ML-r²SCAN+rVV10 with HSE06 band edges gives the point defect C_As in Ga3InAs4 (space group P-43m, #215) (remark: further charges may be stable) a transition level above valence band (0/-1) of 0.03 eV.
ML-hybrid DFT (HSE06) gives the point defect Cs_i in CdCs2F4 (space group I4/mmm, #139) (remark: further charges may be stable) a transition level above valence band (0/-1) of 5.77 eV.
ML-hybrid DFT (HSE06) predicts that the point defect P_V in V2Zn4O9 (space group P21, #4) (remark: further charges may be stable) has a transition level above valence band (0/-1) of 1.76 eV.
ML-hybrid DFT (HSE06) predicts that the point defect Cr_Y in YRbTe2 (space group R-3m, #166) (remark: further charges may be stable) has a transition level above valence band (0/-1) of 1.14 eV.
ML-hybrid DFT (HSE06) predicts that the point defect N_O in Ga2MgO4 (space group Imma, #74) (remark: further charges may be stable) has a transition level above valence band (0/-1) of 2.42 eV.
ML-r²SCAN+rVV10 with HSE06 band edges predicts that the point defect N_Se in Ga6Ca3Se8S4 (space group Fddd, #70) (remark: further charges may be stable) has a transition level above valence band (0/-1) of 0.67 eV.
ML-hybrid DFT (HSE06) predicts that the point defect V_Zn in YZnON (space group Pmc21, #26) (remark: further charges may be stable) has a transition level above valence band (0/-1) of 0.96 eV.
ML-r²SCAN with HSE06 band edges gives Ba on Hf's site in Ba3HfCl10 (space group Cmcm) (remark: further charges may be stable) a transition level above valence band (0/-1) of 1.32 eV.
ML-hybrid DFT (HSE06) predicts that the point defect O_i in ZrMg6O8 (space group Fm-3m, #225) (remark: further charges may be stable) has a transition level above valence band (0/-1) of 3.86 eV.
ML-hybrid DFT (HSE06) predicts that Sn on As's site in MgAs2 (space group I4122) (remark: further charges may be stable) has a transition level above valence band (0/-1) of 0.72 eV.
ML-hybrid DFT (HSE06) gives the point defect Ge_i in MgGeN2 (space group I-42d, #122) (remark: further charges may be stable) a transition level above valence band (0/-1) of 3.55 eV.
ML-hybrid DFT (HSE06) gives Se vacancy in MoSeS (space group P63mc) (remark: further charges may be stable) a transition level above valence band (0/-1) of 0.88 eV.
ML-hybrid DFT (HSE06) predicts that the point defect Li_Ca in Ca5SrO6 (space group C2/m, #12) (remark: further charges may be stable) has a transition level above valence band (0/-1) of 0.53 eV.
ML-r²SCAN with HSE06 band edges gives interstitial N in HfSi5N8 (space group C2/m) (remark: further charges may be stable) a transition level above valence band (0/-1) of 2.05 eV.
ML-hybrid DFT (HSE06) predicts that the point defect V_Cu in AlYCu2S4 (space group I-42m, #121) (remark: further charges may be stable) has a transition level above valence band (0/-1) of 0.11 eV.
ML-r²SCAN with HSE06 band edges gives the point defect N_Te in BaGeTeO6 (space group P312, #149) (remark: further charges may be stable) a transition level above valence band (0/-1) of 2.48 eV.
ML-r²SCAN+rVV10 with HSE06 band edges predicts that the point defect F_Se in SnZn2Se4 (space group I-4, #82) (remark: further charges may be stable) has a transition level above valence band (0/-1) of 1.11 eV.
ML-r²SCAN with HSE06 band edges predicts that the point defect S_F in TaBaF7 (space group Pa-3, #205) (remark: further charges may be stable) has a transition level above valence band (0/-1) of 4.84 eV.
ML-r²SCAN with HSE06 band edges gives the point defect Ni_Cu in Cu2SiSe3 (space group Cc, #9) (remark: further charges may be stable) a transition level above valence band (0/-1) of 1.27 eV.
ML-r²SCAN with HSE06 band edges gives the point defect Pd_V in V2CaO6 (space group C2/m, #12) (remark: further charges may be stable) a transition level above valence band (0/-1) of 2.80 eV.
ML-r²SCAN with HSE06 band edges gives the point defect W_Ta in TaLiS3 (space group Cmcm, #63) (remark: further charges may be stable) a transition level above valence band (0/-1) of 0.68 eV.
ML-hybrid DFT (HSE06) gives Pd on Sr's site in Sr3AlAs3 (space group Cmce) (remark: further charges may be stable) a transition level above valence band (0/-1) of 0.56 eV.
ML-r²SCAN+rVV10 with HSE06 band edges gives the point defect C_O in SI2O6 (space group C2/c, #15) (remark: further charges may be stable) a transition level above valence band (0/-1) of 1.56 eV.
ML-r²SCAN with HSE06 band edges predicts that Cl on O's site in Ge(TeO3)2 (space group P21/c) (remark: further charges may be stable) has a transition level above valence band (0/-1) of 4.06 eV.
ML-r²SCAN with HSE06 band edges predicts that Li on Sr's site in Sr7Zr(BO3)6 (space group R-3) (remark: further charges may be stable) has a transition level above valence band (0/-1) of 1.70 eV.
ML-hybrid DFT (HSE06) predicts that N on Se's site in Rb3GePSe7 (space group P-1) (remark: further charges may be stable) has a transition level above valence band (0/-1) of 0.96 eV.
ML-hybrid DFT (HSE06) gives the point defect Al_Si in RuSi (space group P213, #198) (remark: further charges may be stable) a transition level above valence band (0/-1) of 0.01 eV.
ML-r²SCAN with HSE06 band edges predicts that the point defect Co_Sc in GaSc3O6 (space group R-3, #148) (remark: further charges may be stable) has a transition level above valence band (0/-1) of 2.68 eV.
ML-r²SCAN with HSE06 band edges gives the point defect Fe_Zn in BeZnSi2N4 (space group Pna21, #33) (remark: further charges may be stable) a transition level above valence band (0/-1) of 4.51 eV.
ML-DD-RSH-CAM gives the point defect Mg_In in GaInP2 (space group R3m, #160) (remark: further charges may be stable) a transition level above valence band (0/-1) of 0.03 eV.
ML-r²SCAN+rVV10 with HSE06 band edges predicts that the point defect H_i in AgC6F5 (space group Cmcm, #63) (remark: further charges may be stable) has a transition level above valence band (0/-1) of 2.56 eV.
ML-hybrid DFT (HSE06) predicts that the point defect P_Te in InGdTe2 (space group R-3m, #166) (remark: further charges may be stable) has a transition level above valence band (0/-1) of 0.00 eV.